Calculated results with some random noise added

Calculations on one Mo atom in place of a host W atom immediately neighbouring Cl occupying one S site in tungstenite (WS2) [P63/mmc] with approximate HSE06 yield a pair binding energy at total charge +1 of 0.39 eV. Calculations on Cu at an interstitial site immediately neighbouring Y substituting for Hf in monoclinic HfO2 [P21/c] with approximate HSE06 yield a binding energy of the pair in charge state +2 of 1.03 eV.